Machine-learning estimates for known or invented materials (not calculations):

ML-r2SCAN meta-GGA run on Ag15Hg2Al15O32 (C2/m, no. 12) finished: predicted electronic band gap = 1.44 eV
an ML model of a dielectric-dependent hybrid + SOC run on β-Al1.25In0.5Ga0.25O3/β-Al0.75Ga1.25O3 on β-Al0.75In0.25GaO3(010) (remark: this method failed a lab check) finished: conduction-band offset (β-Al0.75Ga1.25O3 minus β-Al1.25In0.5Ga0.25O3) = 0.38 eV
ML-r2SCAN meta-GGA run on CaLaO(BO3) (Pnma, no. 62) finished: valence-band hole effective mass = 2.39 m0
ML-r2SCAN meta-GGA run on TiTaWIr (F-43m, no. 216) finished: predicted electronic band gap = 0.00 eV
ML-r2SCAN+rVV10 run on BaZnGeSe4 (P4, no. 75) (remark: without LO-TO splitting) finished: highest phonon wavenumber at q = 0 (without LO–TO splitting) = 300 1/cm
ML-r2SCAN meta-GGA run on RaRhB4 (Pbam, no. 55), point defect V_Ra[0], Ra-rich finished: E_form = 2.07 eV
ML-r2SCAN meta-GGA run on In3TeMoO9 (Pcca) (remark: without LO-TO splitting) finished: highest phonon wavenumber at q = 0 (without LO–TO splitting) = 819 1/cm
ML-r2SCAN+rVV10 with HSE06 band edges run on TaAs2(10-1) contact to ZnGa2O4(110) (remark: this method failed a lab check) finished: Schottky barrier Φ_n = 0.88 eV
ML-r2SCAN with HSE06's shift run on a-Se0.55As0.3In0.15 (remark: a learned potential made the glass; this method failed a lab check) finished: predicted Tauc gap energy E_T = 1.42 eV
ML-r2SCAN meta-GGA run on ZrUNi4As4 (C2/m, no. 12) finished: direction-averaged coefficient of linear thermal expansion (CLTE) at 300 K = 12.3 ×10⁻⁶ K⁻¹
ML-r2SCAN+U and HSE06 run on CaMnGeO4 (Pnma, no. 62) finished: ε_s = 8.6
ML-r2SCAN meta-GGA run on La6Ga11TaO28 (C2), (10-1) surface, from the bulk band edges finished: IP = 6.91 eV
ML-r2SCAN+D3 run on a-S0.45Ge0.2Ga0.19Se0.16 (remark: a learned potential made the glass) finished: formation energy per atom = -0.45 eV atom⁻¹
ML-r2SCAN meta-GGA run on Ni12Cu3Zn (P4/mmm, no. 123) finished: predicted electronic band gap = 0.00 eV
an ML model of a dielectric-dependent hybrid + SOC run on β-Al0.75Ga1.25O3/β-Al0.5In0.5GaO3 on β-Al1.25Ga0.75O3(001) (remark: this method failed a lab check) finished: valence-band offset (β-Al0.75Ga1.25O3 minus β-Al0.5In0.5GaO3) = -0.40 eV
ML-r2SCAN meta-GGA run on Na2TiTeSe2 (C2/m) finished: r2SCAN-BTE orientationally averaged lattice thermal conductivity at 300 K in the isotopically pure limit = 1.07 W/(m K)
ML-r2SCAN+rVV10 run on Ca4BeZn2Hg3Se10(021) slab (P212121, no. 19) finished: surface energy σ = 0.54 J/m2
ML-r2SCAN meta-GGA run on CaLa3Rh4O14 (R-3m, no. 166) finished: bare plasma frequency ω_pl = 1.17 eV
ML-r2SCAN meta-GGA run on Pd4Au2Hg2Sb(131) slab (Cmmm, no. 65) finished: surface energy σ = 0.77 J/m2
ML-r2SCAN+rVV10 run on AgMgTe2Bi4 (P3m1, no. 156) finished: predicted electronic band gap = 0.00 eV
ML-r2SCAN meta-GGA run on Ag4BeGe2S7 (Cc), neutral Ag vacancy, Ag-rich finished: E_form = 0.88 eV
ML-HSE06 hybrid DFT run on Ti3Sn7O20 (Cmmm, no. 65), point defect Sb_Sn (remark: further charges may be stable) finished: ε(+/0) − E_v = 3.09 eV
ML-DFT (PBEsol) run on Li2Sc4InAgPb (Amm2), (010) surface finished: surface energy σ = 1.14 J/m2
ML-r2SCAN+rVV10 run on In(101)/1L PdSe2 junction finished: ideal work of separation (unrelaxed) = 0.63 J/m2
ML-r2SCAN meta-GGA run on LiBN (Immm, no. 71) finished: predicted electronic band gap = 0.00 eV
ML-r2SCAN+rVV10 run on Ba6LiCeYSe4S6 (C2/c, no. 15) finished: rigidity modulus = 25.4 GPa
ML-r2SCAN+rVV10 run on TeS5 (C2, no. 5) finished: r2SCAN-BTE orientationally averaged lattice thermal conductivity at 300 K in the isotopically pure limit = 1.82 W/(m K)
ML-r2SCAN+rVV10 run on Ba2CeCu2Se5 (C2/m, no. 12) finished: predicted electronic band gap = 0.32 eV
ML-r2SCAN meta-GGA run on Nd3Sm3Sc2O12 (Pbam) finished: ε_s = 22.0
ML-r2SCAN meta-GGA run on Ra3SiC2O4 (Pnma, no. 62) finished: predicted electronic band gap = 3.33 eV
ML-r2SCAN meta-GGA run on Co2RhGe (Fm-3m, no. 225) finished: bare plasma frequency ω_pl = 5.46 eV
ML-r2SCAN+U run on SmMnCrO5 (Pbam) finished: rigidity modulus = 91 GPa